Estimates for ideal, clean interfaces

Compound & Functional & Remark & Work of separation W$_{sep}$ [J/m2] \\
\hline
Ir(100)/SrSb$_{2}$O$_{6}$(10$\bar{1}$2) & ML-r2SCAN+rVV10 & this method failed a lab check: work of separation & 1.9 \\
VN(100)/Nb$_{2}$Se$_{9}$(001) & ML-r2SCAN+rVV10 & this method failed a lab check: work of separation & 0.8 \\
CuAu(101)/HfN(110) & ML-r2SCAN+rVV10 & this method has passed no lab check, and failed one on pairs that react & 3 \\
WP$_{2}$(111)/hexagonal BN(0001) & ML-r2SCAN+rVV10 & this method failed a lab check: work of separation & 0.3 \\
TmAu(110)/CrB(010) & ML-r2SCAN+rVV10 & - & 3.4 \\
PdGa(110)/SiO$_{2}$(001) (P4$_{1}$2$_{1}$2) & ML-r2SCAN+rVV10 & this method failed a lab check: work of separation & 1.4 \\
TaB(010)/Cu(110) & ML-r2SCAN+rVV10 & - & 4.2 \\
W$_{5}$Si$_{3}$(100)/TmIn$_{3}$(110) & ML-r2SCAN+rVV10 & - & 2.5 \\
P63/mmc NbSe2(0001) on P63/mmc InGaO3(10-10) & ML-r2SCAN+rVV10 & this method failed a lab check: work of separation & 0.4 \\
hexagonal Co(10$\bar{1}$1)/RbLuO$_{2}$(0001) & ML-r2SCAN+rVV10 & this method failed a lab check: work of separation & 0.6 \\
ZrS$_{2}$(0001)/Ag$_{2}$ZnSnS$_{4}$(110) & ML-r2SCAN+rVV10 & - & 0.3 \\
LaZn(110)/ZrSe$_{3}$(001) & ML-r2SCAN+rVV10 & this method failed a lab check: work of separation & 2 \\
MgSe(100)/Pr$_{2}$O$_{2}$S(01$\bar{1}$1) & ML-r2SCAN+rVV10 & - & 0.9 \\
TiAl(101)/Al-terminated AlB$_{2}$(0001) & ML-r2SCAN+rVV10 & this method has passed no lab check, and failed one on pairs that react & 3.2 \\
Ba(110)/TaSi$_{2}$(11$\bar{2}$1) & ML-r2SCAN+rVV10 & this method has passed no lab check, and failed one on pairs that react & 1.9 \\
ThSe(100)/ZnCr$_{2}$O$_{4}$(100) & ML-r2SCAN+rVV10 & this method failed a lab check: work of separation & 3.3 \\
Fm-3m LiCl(100) on Fm-3m CaO(100) & ML-r2SCAN+rVV10 & - & 0.4 \\
Sc$_{3}$InN(110)/ZnTe(100) & ML-r2SCAN+rVV10 & this method failed a lab check: work of separation & 1.7 \\
Mg(0001)/Ag$_{2}$BaSnS$_{4}$(010) & ML-r2SCAN+rVV10 & this method failed a lab check: work of separation & 1 \\
CaB$_{2}$O$_{4}$(001)/AlO$_{2}$H(100) & ML-r2SCAN+rVV10 & - & 0.6 \\
NaRhO$_{2}$(10$\bar{1}$4)/K$_{2}$HgO$_{2}$(001) & ML-r2SCAN+rVV10 & - & 0.4 \\
ScVO$_{4}$(101)/Li$_{2}$S(110) & ML-r2SCAN+rVV10 & - & 0.9 \\
Cu$_{2}$GeTe$_{3}$(121)/YScO$_{3}$(110) & ML-r2SCAN+rVV10 & this method failed a lab check: work of separation & 0.9 \\
P213 RhSi(110) on P6/mmm YSi2(10-11) & ML-r2SCAN+rVV10 & - & 1.9 \\
ZrTe(10$\bar{1}$1)/RuO$_{2}$(100) & ML-r2SCAN+rVV10 & - & 4.7 \\
CuAl$_{2}$(110)/Cu$_{3}$Sn(100) & ML-r2SCAN+rVV10 & - & 2.3 \\
bcc W(100)/KZnF$_{3}$(110) & ML-r2SCAN+rVV10 & this method failed a lab check: work of separation & 1.6 \\
Im-3m Cr(110) on P4/nmm LaSF(001) & ML-r2SCAN+rVV10 & this method failed a lab check: work of separation & 1.7 \\
LaRu$_{2}$(110)/TiSi$_{2}$(021) (Cmcm) & ML-r2SCAN+rVV10 & - & 4.1 \\
YRh$_{2}$(100)/ZnSe(110) & ML-r2SCAN+rVV10 & this method failed a lab check: work of separation & 1.5 \\
P63mc CdS(10-10) on F-43m BeTe(111)B & ML-r2SCAN+rVV10 & - & 0.8 \\
LaS(100)/AgCl(110) & ML-r2SCAN+rVV10 & this method failed a lab check: work of separation & 1.3 \\